Predictions of a model fitted to DFT for materials that may not exist (not first-principles results).

* Cs2LiScF6 (Fm-3m): ML-r2SCAN meta-GGA mean phonon frequency 218 cm-1
* CdMg2Te3 (Cc): ML-DD-r2SCANH with spin-orbit coupling excess of the least direct gap over the band gap by DD-r2SCANH 0.000 eV
* GaMnSTi (P-6m2): ML-r2SCAN meta-GGA elastic constant (C13) 56 GPa
* AgCsF6Ge (P312): ML-r2SCAN shifted to the HSE06 gap efficiency of an ideal solar cell 0.5 μm thick by direct absorption 0.0 %
* B2K2LiNdO6 (Pbcm): ML-r2SCAN meta-GGA hole mass (along c) 6.9 m_e
* Na3InS3 (C2/m): ML-r2SCAN + spin-orbit coupling valence spin splitting 0.00 meV
* Cu2GeO4 (Fddd), at 300 kelvin: ML-r2SCAN+rVV10 median speed (heat carriers) 3.05 km/s
* Y8Zn3In3Pd5Au5 (P-3m1): ML-r2SCAN meta-GGA universal anisotropy index 0.34
* Zn2Sn2NP3 (C2), (20-1) surface: ML-r2SCAN meta-GGA tensile surface stress averaged over directions 1.06 N/m
* Cd2Cl27Cs9Ru4 (Cc): ML-r2SCAN+rVV10 cohesive energy 3.35 eV/atom
* Np3S16SbTaTi3 (P-1): ML-r2SCAN+rVV10 wavelength (dip in reflectance) 478 nm
* AsAuCd4MgS6 (I-4): ML-r2SCAN+rVV10 gap slope with pressure 31 meV/GPa
* PdPtSe2 (R3m): ML-r2SCAN meta-GGA reflectance (633 nm) 56.6 %
* CaLa2O6Zr (R3): ML-r2SCAN meta-GGA hole mass (along c) 4.1 m_e
* GaMnRhSn (F-43m): ML-r2SCAN meta-GGA mean interband ε2 from 800 to 2500 nm 20.4
* AuCa2Ga2 (Pbca): ML-r2SCAN meta-GGA elastic constant (C12) 37 GPa
* GeKS4Y (P21): ML-r2SCAN+rVV10 and r2SCAN mean longitudinal polar phonon 29.9 meV
* Be7Ca8MgTe16 (Pna21), at 300 kelvin: ML-r2SCAN meta-GGA lattice thermal conductivity 1.22 W/(m K)
* BiMgO5Ta (P21/c), at 300 kelvin: ML-r2SCAN meta-GGA four phonon percent of heat carrying phonons scattering 7.5
* GaPSSn (P3m1): ML-r2SCAN+rVV10 shifted to the HSE06 gap direct absorption at 589 nm 3.4 per μm
* Bi2Te2AtCl (P3m1): ML-r2SCAN+rVV10 electron mass (in the ab plane) 0.244 m_e
* B2IrLa2N16NiTh13 (P-4m2): ML-r2SCAN meta-GGA rms Fermi velocity 4.68 ×10⁵ m/s
* HoZn2As2PdO12 (P-31c): ML-r2SCAN meta-GGA mean phonon frequency 376 cm-1
* Bi3In5S12 (C2/m): ML-r2SCAN meta-GGA hole polaron mass 2.12 m_e